Approximate values: calculated results with some random noise added.

Approximate r2SCAN meta-GGA predicts the E(d = 5.09 Å) − E(nearest pair) for q = -3 (lowest found) for Ga_Sb–Be_Ga in zinc-blende gallium antimonide (F-43m, No. 216) to be about -0.43 eV.
Within approximate r2SCAN meta-GGA, the impurity segregation energy (interface minus bulk In0.5Ga0.5P) for C substituting for As or P at the In0.5Ga0.5P/GaAs(001) interface (0.78×10¹⁴ cm⁻²) comes to about -0.19 eV.
The approximate r2SCAN meta-GGA number for the E(d = 4.01 Å) − E(nearest pair) for q = -1 (lowest found) of C_Ge–Al_Ge in diamond-cubic germanium is about 0.4 eV.
For H_i–Ti_Hf in hafnium orthosilicate (I41/amd, No. 141), the approximate HSE06 hybrid DFT transition level ε(2-/3-) measured from the VBM is about 6.77 eV.
With the approximate r2SCAN+rVV10 with HSE06 band edges functional, the conduction band discontinuity ΔE_c (positive if higher in ZrS3) for 1L-ZrS3/1L-Sb2Te2Se works out to about -0.52 eV.
Entry for S_Si–Pt_Si in diamond cubic silicon (Fd-3m, No. 227): approximate HSE06 hybrid DFT metastable transition level ε(-/2-) measured from the VBM = 0.69 eV.
Result for the interface of Ge on Si(001), approximate r2SCAN meta-GGA level, valence band discontinuity ΔE_v (positive if higher in Ge): about 0.81 eV.
Approximate r2SCAN meta-GGA migration barrier for 3D percolation for Zr hopping between interstitial positions in diamond-cubic germanium (Fd-3m, No. 227, q = +2, unpaired electrons: 2): about 1.5 eV.
Next is 1L-CdBr2/1L-WSi2N4, where approximate r2SCAN+rVV10 with HSE06 band edges puts the conduction band discontinuity ΔE_c (positive if higher in CdBr2) at -0.6 eV.
When 1L-SbI3/1L-In2Se3-tet is treated with approximate r2SCAN+rVV10 with HSE06 band edges, the conduction band discontinuity ΔE_c (positive if higher in SbI3) is about -0.02 eV.
Method: approximate r2SCAN+rVV10 with HSE06 band edges; property: valence band discontinuity ΔE_v (positive if higher in HfNBr); structure: 1L-SiH/1L-HfNBr (remark: this method failed a lab check: barrier for holes); value: -1.3 eV.
When a Mg_Ti center in rutile titania (P42/mnm, No. 136) (remark: sensitive to the host's soft mode) is treated with approximate HSE06 hybrid DFT, the metastable transition level ε(0/-) measured from the VBM is about 0.85 eV.
If approximate r2SCAN meta-GGA is used for B hopping between interstitial positions in zinc-blende gallium(III) arsenide (F-43m, No. 216, q = -1), the resulting migration barrier for 3D percolation is about 0.36 eV.
